Surrogate-model predictions

[ML-r2SCAN] hexagonal BN, migration of the ruthenium interstitial, q = +2: migration barrier = 0.69 eV
[ML-predicted HSE06] monoclinic Ga2O3, C_i-Ca_Ga complex: binding energy E_b (neutral pair from neutral constituents, > 0 is attractive) = 3.28 eV
[surrogate HSE06] tetragonal ZrO2, migration of the nickel interstitial, q = +1: migration barrier = 1.7 eV
[ML-HSE06] wurtzite AlN (space group P63mc), Ga on Al's site next to Na on Al's site: binding energy E_b (p-type limit, E_F = E_v, > 0 is attractive) = 0.06 eV